{"compound": "Sm6Sc2Ga2Mo3O24", "space_group": "P-31c", "method": "ML-r²SCAN", "elastic stiffness C33 [GPa]": 272}
{"compound": "tetragonal Zn2AgZr2", "space_group": "P4/mbm, #127", "method": "ML-r²SCAN", "elastic stiffness C33 [GPa]": 147}
{"compound": "orthorhombic Ru3V5", "space_group": "Cmmm, #65", "method": "ML-r²SCAN", "elastic stiffness C33 [GPa]": 410}
{"compound": "hexagonal TlLiS2", "space_group": "P63/mmc, #194", "method": "ML-r2SCAN+rVV10", "elastic stiffness C33 [GPa]": 78}
{"compound": "tetragonal Sn5ZnSr4", "space_group": "P4/mmm, #123", "method": "ML-r²SCAN", "elastic stiffness C33 [GPa]": 72}
{"compound": "trigonal GeCrSeO6", "space_group": "P-31c, #163", "method": "ML-r2SCAN+U", "elastic stiffness C33 [GPa]": 333}
{"compound": "rhombohedral TaLiN2", "space_group": "R-3m, #166", "method": "ML-r²SCAN", "elastic stiffness C33 [GPa]": 257}
{"compound": "monoclinic IrCo5Nb5Y", "space_group": "Pm, #6", "method": "ML-r²SCAN", "elastic stiffness C33 [GPa]": 257}
{"compound": "LaPd6Sn", "space_group": "P4/mmm", "method": "ML-r²SCAN", "elastic stiffness C33 [GPa]": 190}
{"compound": "monoclinic Cu4PdTa", "space_group": "C2/m, #12", "method": "ML-r²SCAN", "elastic stiffness C33 [GPa]": 301}
{"compound": "triclinic C32H37BrO5", "space_group": "P1, #1", "method": "ML-r2SCAN+rVV10", "elastic stiffness C33 [GPa]": 20}
{"compound": "monoclinic Mg4TeRu", "space_group": "P21/m, #11", "method": "ML-r²SCAN", "elastic stiffness C33 [GPa]": 83}
{"compound": "tetragonal Ag2PtY", "space_group": "I4/mmm, #139", "method": "ML-r²SCAN", "elastic stiffness C33 [GPa]": 157}
{"compound": "hexagonal Ag4CaSi6", "space_group": "P-6m2, #187", "method": "ML-r²SCAN", "elastic stiffness C33 [GPa]": 131}
{"compound": "tetragonal ordered LaIr2Ge0.5Si1.5", "space_group": "P-4m2, #115", "method": "ML-r²SCAN", "elastic stiffness C33 [GPa]": 258}
{"compound": "monoclinic CsSn2BiS6", "space_group": "P21/m, #11", "method": "ML-r2SCAN+rVV10", "elastic stiffness C33 [GPa]": 45}
{"compound": "orthorhombic TaAuGa2", "space_group": "Cmcm, #63", "method": "ML-r²SCAN", "elastic stiffness C33 [GPa]": 225}
{"compound": "orthorhombic CrMn3NaTe5", "space_group": "Ama2, #40", "method": "ML-r2SCAN+rVV10", "elastic stiffness C33 [GPa]": 51}
{"compound": "monoclinic RbMgBe2Ga2O6F", "space_group": "Cc, #9", "method": "ML-r²SCAN", "elastic stiffness C33 [GPa]": 139}
{"compound": "orthorhombic C3H6CdO7Sb", "space_group": "C222, #21", "method": "ML-r2SCAN+rVV10", "elastic stiffness C33 [GPa]": 54}
{"compound": "Y3Ag2", "space_group": "P3121", "method": "ML-r²SCAN", "elastic stiffness C33 [GPa]": 84}
{"compound": "tetragonal CuPtNi2", "space_group": "P4/mmm, #123", "method": "ML-r²SCAN", "elastic stiffness C33 [GPa]": 263}
{"compound": "rhombohedral Co2Ba2Ge", "space_group": "R-3m, #166", "method": "ML-r2SCAN+rVV10", "elastic stiffness C33 [GPa]": 57}
{"compound": "rhombohedral SnPd2Ti2", "space_group": "R-3m, #166", "method": "ML-r²SCAN", "elastic stiffness C33 [GPa]": 245}
{"compound": "orthorhombic Ta5B6", "space_group": "Cmmm, #65", "method": "ML-r²SCAN", "elastic stiffness C33 [GPa]": 550}
{"compound": "triclinic Bi3NdSe6O24", "space_group": "P-1, #2", "method": "ML-r²SCAN", "elastic stiffness C33 [GPa]": 68}
{"compound": "MnGa2S4", "space_group": "P4/nnc", "method": "ML-r²SCAN", "elastic stiffness C33 [GPa]": 88}
{"compound": "monoclinic Cr2Li4Si3O10", "space_group": "C2/c, #15", "method": "ML-r2SCAN+U", "elastic stiffness C33 [GPa]": 165}
{"compound": "MgGa6SiO12", "space_group": "R-3", "method": "ML-r²SCAN", "elastic stiffness C33 [GPa]": 390}
{"compound": "monoclinic ordered La2Hf6Mg2.5Zn0.5RuO2", "space_group": "P21/c, #14", "method": "ML-r²SCAN", "elastic stiffness C33 [GPa]": 159}
{"compound": "defect chalcopyrite In2ZnSe4", "method": "ML-r2SCAN+rVV10 and r2SCAN", "elastic stiffness C33 [GPa]": 55}
{"compound": "tetragonal ZnNi3Mo2", "space_group": "P4/mmm, #123", "method": "ML-r²SCAN", "elastic stiffness C33 [GPa]": 308}